# Output of a DFT surrogate

TaClF8 (Pcca) / ML-r2SCAN+rVV10 shifted to the HSE06 gap / long-wavelength refractive index 1.573